# Approximate values from a learned model for materials that may not exist (not calculations)

With ML-r²SCAN+rVV10, we obtain for CuPd(110) on Ti-ended CaTiO3(010) (orthorhombic perovskite structure) (remark: this method failed a lab check) an ideal work of separation (W_sep) of 1.31 J/m^2.
Calculations on LiMg2CoMn2O8 in P43212, no. 96 with ML-r²SCAN+U yield a shear modulus of elasticity of 79 GPa.
With ML-r²SCAN, we obtain for AgCu2AsS4 in Pmn21, no. 31 a Tr(κL)/3 of the isotopically pure material at 300 K (BTE, r2SCAN functional) of 1.37 W/mK.
Calculations on the GaAs–Al0.75In0.25Sb heterointerface, strained to GaAs0.0625Sb0.9375 (001) with ML-HSE06 with spin–orbit coupling (remark: this method failed a lab check) yield a conduction band offset (In0.25Al0.75Sb relative to GaAs) of 1.13 eV.
Calculations on HfVO4 in Cmmm with ML-r²SCAN+U yield an effective mass of electrons of 1.83 mₑ.
With ML-r²SCAN with HSE06 band edges, we obtain for a N-on-Mg antisite (NMg) in Mg2Zr5N8 in P-31m, no. 162 (remark: further charges may be stable) an acceptor ionization energy (−/0) of 1.14 eV.
Calculations on CoAl3O4F4 in Pmm2, no. 25 with ML-r²SCAN+U yield an effective mass of electrons of 7.2 mₑ.
Calculations on Ga–As–Te–S glass (20 at.% Ga, 9 at.% As, 7 at.% Te and 64 at.% S) with ML-r²SCAN+D3 (remark: a learned potential made the glass) yield a formation energy per atom of -0.28 eV/atom.
Calculations on La5Si3 on top of GaP (001) with ML-r²SCAN yield an interface energy per unit area of -1.12 J/m^2.
With ML-r²SCAN+D3, we obtain for Si–Te–Se glass (28 at.% Si, 62 at.% Te and 10 at.% Se) (remark: a learned potential made the glass) a formation energy per atom of -0.02 eV/atom.
With ML-r²SCAN+U, we obtain for NiMn2O5 in Pbam, no. 55 (remark: without LO-TO splitting) a maximum zone-center phonon frequency (no LO-TO splitting) of 733 cm-1.
Calculations on K2Na6Mg4MnIr3O16 in P63mc, no. 186 with ML-r²SCAN yield a shear modulus of elasticity of 59 GPa.
Calculations on the In0.1875Al0.8125As0.9375P0.0625–Ga0.625Al0.375As heterointerface, strained to GaAs (001) with ML-HSE06 with spin–orbit coupling (remark: this method failed a lab check) yield a valence band offset (In0.1875Al0.8125As0.9375P0.0625 relative to Al0.375Ga0.625As) of -0.21 eV.
Calculations on NbGaTiOx glass (Nb:Ga:Ti = 92:6:2) with ML-r²SCAN (remark: a learned potential made the glass) yield a static dielectric constant of 22.8.
Calculations on V3Fe3Pt10 in C2, no. 5 with ML-r²SCAN yield a plasma frequency ωp of 2.74 eV.
Calculations on Ba2Sc2Si2O in I4/mmm, no. 139 with ML-r²SCAN yield a plasma frequency ωp of 1.01 eV.
Calculations on VZn in P213, no. 198 with ML-r²SCAN yield an orientation-averaged linear expansion coefficient α(300 K) of 12.7 ×10⁻⁶ K⁻¹.
With ML-r²SCAN, we obtain for Ti4W8Au3 in I4/mmm, no. 139 a shear modulus of elasticity of 96 GPa.
Calculations on PaSnS3 in Pmmm, no. 47 with ML-r²SCAN yield an estimated energy band gap of 0.00 eV.
Calculations on K dissolved in Ti at 550 K with ML-r²SCAN yield a grain-boundary segregation free energy ΔG_seg of -0.53 eV.
Calculations on Ag–Mg–Se glass (49 at.% Ag, 24 at.% Mg and 27 at.% Se) with ML-r²SCAN (remark: a learned potential made the glass) yield a static dielectric constant of 16.7.
Calculations on a Cu (001) coating on Si-terminated La2SiO5 (010) with ML-r²SCAN+rVV10 with HSE06 band edges yield a ΦBn of 2.15 eV.
Calculations on a TiFe6P4(10-10) slab in P-6m2, no. 187 with ML-r²SCAN yield a hydrogen adsorption energy calculated with the r²SCAN functional of -0.95 eV.
Calculations on the PbTiO3–Ba0.5Ca0.5Zr0.25Hf0.75O3 heterointerface, strained to SrTiO3 (001) with an ML model of a dielectric-dependent hybrid with spin–orbit coupling (remark: this method failed a lab check) yield a conduction band offset (Ba0.5Ca0.5Zr0.25Hf0.75O3 relative to PbTiO3) of 1.99 eV.